In Ag₀.₆Li₀.₄GaO₂ the ML-estimated fundamental band gap is 2.55 eV at room temperature.
In rhombohedral Li₁.₇Na₀.₃ZrTeO₆ (R3) the ML-estimated fundamental band gap is 4.90 eV at room temperature.
In KNb₀.₈Ta₀.₂O₃ the ML-estimated fundamental band gap is 3.30 eV at room temperature.
In Mg₀.₇Mn₀.₃GeN₂ the ML-estimated fundamental band gap is 2.93 eV at room temperature.
In Cs3HfNb3Te3O20 the ML-estimated fundamental band gap is 3.09 eV at room temperature.
In Li₅.₉H₀.₁TaO₅Cl the ML-estimated fundamental band gap is 5.25 eV at room temperature.
In Al0.1Ga0.9N (P63mc) the ML-estimated fundamental band gap is 3.50 eV at room temperature.
In Tl₁.₉₄K₀.₀₆Mn₂O₇ the ML-estimated fundamental band gap is 1.56 eV at room temperature.
In HIO₄ the ML-estimated fundamental band gap is 4.05 eV at room temperature.
In Na₃GaBr₆ the ML-estimated fundamental band gap is 4.59 eV at room temperature.
In Tm0.75Ho0.25Bi2ClO4 the ML-estimated fundamental band gap is 2.55 eV at room temperature.
In K₂Zn₂S₃ the ML-estimated fundamental band gap is 4.05 eV at room temperature.
In SrAgB3S6 the ML-estimated fundamental band gap is 2.90 eV at room temperature.
In Ag2MoI6 the ML-estimated fundamental band gap is 0.81 eV at room temperature.
In Fe₅LaO₁₂ the ML-estimated fundamental band gap is 2.29 eV at room temperature.
In Sn₆Sb₅Br₇ the ML-estimated fundamental band gap is 1.55 eV at room temperature.